Properties predicted by machine learning for real and hypothetical materials

Calculations on monoclinic Ba16Sb15Pd9 in C2/m, monoclinic with ML-r²SCAN+rVV10 yield an estimated band gap of 0.00 eV.
Calculations on PuS2 in P4/nmm with ML-r2SCAN yield an estimated band gap of 0.00 eV.